# Output of a DFT surrogate for known or invented materials

Compound  Space group  Functional  Estimated band gap [eV]
strontium gallium selenide Sr₃Ga₂Se₆  #146  ML-r2SCAN+rVV10  2.41
Cs₃AgSb₂Cl₁₁  #1  ML-r2SCAN+rVV10  0.30
Cr10S19  Pmc21  ML-r2SCAN+rVV10  0.00
Sc₂CoAl₃ intermetallic  #194  ML-r2SCAN  0.00
NaSc₅Ta₂CrN₉  #156  ML-r2SCAN  0.00
BaCa₁₅Zn₂Ni intermetallic  #200  ML-r2SCAN  0.00
magnesium cadmium bismuth oxide MgCdBi₂O₃  #187  ML-r2SCAN  0.00
HfPdPt₂ intermetallic  #123  ML-r2SCAN  0.00